Estimates for ideal, clean interfaces

Formula  Method  Remark  Result
P63/mmc Ru(0001) on Fm-3m Co2MnSn(100)  estimated r2SCAN+rVV10  -  work of separation per unit area 4.7 J/m2
Fd-3m ZrW<sub>2</sub> (100)/P6<sub>3</sub>/mmc Tl (10-10) interface  estimated r2SCAN+rVV10  -  work of separation per unit area 2.5 J/m2
P4/mmm NbRu (110)/R-3c NaNO<sub>3</sub> (0001) interface  estimated r2SCAN+rVV10  this method failed a lab check: work of separation  work of separation per unit area 3.2 J/m2
MoSi<sub>2</sub> (101) with a La (001) overlayer  estimated r2SCAN+rVV10  this method has passed no lab check, and failed one on pairs that react  interface separation energy 3 J/m2
Fm-3m Ir(100) on Pm-3m RbCaF3(100)  estimated r2SCAN+rVV10  this method failed a lab check: work of separation  work of separation per unit area 0.7 J/m2
P6/mmm AlB<sub>2</sub> (10-12)/P4<sub>2</sub>/mnm TaO<sub>2</sub> (100) interface  estimated r2SCAN+rVV10  -  work of separation per unit area 0.9 J/m2
P42/mnm TaO2(101) on Pnma LaInO3(110)  estimated r2SCAN+rVV10  this method failed a lab check: work of separation  work of separation per unit area 2.7 J/m2
P4<sub>2</sub>/n Nb<sub>3</sub>Si (110)/Pca2<sub>1</sub> ZrO<sub>2</sub> (110) interface  estimated r2SCAN+rVV10  this method failed a lab check: work of separation  work of separation per unit area 2.6 J/m2